Predictions of a model fitted to DFT for known or invented materials (not calculations):

Formula, Symmetry, Theory, Surface energy [J/m²]
orthorhombic AsO₆Rh₂ (100), Pnnm, ML-DFT (r2SCAN), 1.16